compound	method	remark	ΔEf [eV/atom]
amorphous GeAsSb (atomic ratio Ge:As:Sb = 27:44:29)	ML-r2SCAN+D3	a learned potential made the glass	0.01
amorphous Ge30Si14Sb5S51	ML-r2SCAN+D3	a learned potential made the glass	-0.31
amorphous Si–Y–Al–O–N (24.2 at.% Si, 9.3 at.% Y, 5.5 at.% Al, 42.1 at.% O and 18.9 at.% N)	ML-r2SCAN	a learned potential made the glass	-2.52
amorphous Cd47Al31S22 oxide	ML-r2SCAN	a learned potential made the glass	-2.43
amorphous Ta–La–Si–O–N (16.9 at.% Ta, 9.7 at.% La, 9.3 at.% Si, 41.7 at.% O and 22.4 at.% N)	ML-r2SCAN	a learned potential made the glass	-2.45
amorphous SiTeSe (atomic ratio Si:Te:Se = 10:75:15)	ML-r2SCAN+D3	a learned potential made the glass	0.05
amorphous Ga7Si11Te67Se15	ML-r2SCAN+D3	a learned potential made the glass	-0.06
amorphous BiGeTeSe (atomic ratio Bi:Ge:Te:Se = 5:24:21:50)	ML-r2SCAN+D3	a learned potential made the glass	-0.11
amorphous Al56Si44 oxynitride with 24% N	ML-r2SCAN	a learned potential made the glass	-2.51
amorphous GeSiAsSe (atomic ratio Ge:Si:As:Se = 9:16:20:55)	ML-r2SCAN+D3	a learned potential made the glass	-0.20
amorphous As72Sr28 oxynitride with 14% N	ML-r2SCAN	a learned potential made the glass	-2.02
amorphous As34Sb10Se56	ML-r2SCAN+D3	a learned potential made the glass	-0.05